# Values estimated by a neural network for real and hypothetical materials (not first-principles results)

ML-r2SCAN predicts that magnesium pyrosulfate in P1̄ (at T = 300 K) has a lattice thermal conductivity κl in the absence of isotopic disorder of 1.8 W m-1 K-1.